Surrogate-model predictions

Formula  Method  Ideal work of separation [J/m^2]
ZrH2(101)/LiZn(100) interface  ML-predicted r²SCAN+rVV10  1.74
Pt2Si3(10-10)/Na(100) interface  ML-predicted r²SCAN+rVV10  1.42